| Formula | Functional | Remark | Predicted optical band gap (Tauc) [eV] |
|---|---|---|---|
| amorphous Ge50Te26Sb24 | ML-r2SCAN with HSE06's shift | a learned potential made the glass; this method failed a lab check | 0.28 |
| non-crystalline Hf0.73Sr0.14La0.13O1.795 | ML-r2SCAN with HSE06's shift | a learned potential made the glass; this method failed a lab check | 5.53 |
| non-crystalline Sb0.09Te0.43S0.48 | ML-r2SCAN with HSE06's shift | a learned potential made the glass; this method failed a lab check | 0.78 |
| non-crystalline Ti0.41Y0.32Hf0.14Ta0.13O1.905 | ML-r2SCAN with HSE06's shift | a learned potential made the glass; this method failed a lab check | 4.37 |
| amorphous Si81Sb7Pt6Ti6 oxide | ML-r2SCAN with HSE06's shift | a learned potential made the glass; this method failed a lab check | 4.84 |
| non-crystalline Zr0.68Si0.32O2 | ML-r2SCAN with HSE06's shift | a learned potential made the glass; this method failed a lab check | 5.34 |
| amorphous Si69La18Sr13 oxide | ML-r2SCAN with HSE06's shift | a learned potential made the glass; this method failed a lab check | 6.55 |
| non-crystalline SiMgTiOxNy (Si:Mg:Ti = 57:25:18, O:N = 41:59) | ML-r2SCAN with HSE06's shift | a learned potential made the glass; this method failed a lab check | 3.50 |
| amorphous As27Ge16Sb15Te42 | ML-r2SCAN with HSE06's shift | a learned potential made the glass; this method failed a lab check | 0.59 |
| amorphous Sc43Ti29S28 oxide | ML-r2SCAN with HSE06's shift | a learned potential made the glass; this method failed a lab check | 4.36 |
| non-crystalline As0.43Sb0.16Se0.07S0.34 | ML-r2SCAN with HSE06's shift | a learned potential made the glass; this method failed a lab check | 1.31 |
| non-crystalline Si0.68B0.16P0.12Sr0.04O1.94 | ML-r2SCAN with HSE06's shift | a learned potential made the glass; this method failed a lab check | 7.61 |